ML-r²SCAN+rVV10 gives ordered SrS₀.₅Se₀.₅ (#160) a mean lattice thermal conductivity with one isotope of each element at 300 K by the Boltzmann equation in r2SCAN of 6 W/(m K).

ML-GW (G₀W₀@r²SCAN) gives As13 Hg3 In1 Se1 Zn1 (#31) an estimated band gap of 0.9 eV.

ML-r²SCAN+rVV10 predicts that the SmRh (110)/CuRhO₂ (011̄2) interface (remark: this method failed a lab check) has a work of separation of 2.7 J/m².

ML-r²SCAN+rVV10 gives the (010) surface of Bi2TaO5F (Pca21) an ionization potential of 6.9 eV.

an ML model of a dielectric-dependent hybrid+SOC gives PbTi₀.₂₅Hf₀.₇₅O₃/KNb₀.₂₅Ta₀.₇₅O₃, pseudomorphic on Sr₀.₅Pb₀.₅SnO₃(001) (remark: this method failed a lab check) a hole barrier from the first layer into the second of 0.8 eV.

ML-DFT (r2SCAN) gives the (110) surface of Y2Ge2O7 (C2/m) a surface energy of 1.0 J/m².

ML-r²SCAN+rVV10 gives Br12 Na4 Pu2 Rb1 Tl1 (#166) an estimated band gap of 1.1 eV.

ML-DFT (r2SCAN) gives the (10-10) surface of Mg2LaGdO5 (P63/mmc) (from the bulk band edges) an ionization potential of 5.1 eV.

ML-r²SCAN+rVV10 with HSE06 band edges predicts that the Cr(Si) defect in Li1 P3 Si2 (#9) (in the growth regime where the defect forms most readily) (remark: further charges may be stable) has a formation energy with Fermi level in mid gap of 1.5 eV.

an ML model of a dielectric-dependent hybrid+SOC predicts that Sr₀.₅Ba₀.₅HfO₃/NaNb₀.₅Ta₀.₅O₃, pseudomorphic on PrScO₃(001) (remark: this method failed a lab check) has an electron barrier from the first layer into the second of -2.1 eV.

ML-DFT (r2SCAN) gives Ba6 S5 Te1 (#12) (T = 300 K) an isotopically pure lattice thermal conductivity of 3 W/(m K).

ML-HSE06+SOC predicts that Mg₀.₀₆₂₅Cd₀.₉₃₇₅Se/Cd₀.₁₂₅Mg₀.₈₇₅S₀.₅Se₀.₅, pseudomorphic on InP(001) (remark: this method failed a lab check) has an electron barrier from the first layer into the second of 1.1 eV.

ML-DFT (r2SCAN) gives a-ZrO₂ covered by Ru₃V, interfacial oxygen 4.5 nm⁻² (remark: a learned potential made the glass; this method failed a lab check) an effective work function of 4.6 eV.

ML-r²SCAN with HSE06 band edges predicts that the PdCu/GaP (100) interface (remark: this method failed a lab check) has an electron barrier of 1.3 eV.

ML-r²SCAN+rVV10 with HSE06 band edges gives monolayer SnO on Cu(110) (remark: this method failed a lab check) an electron barrier of 1.6 eV.

ML-r²SCAN+rVV10 gives amorphous Ti11Te79Se10 (remark: a learned potential made the glass) a formation energy of -0.1 eV/atom.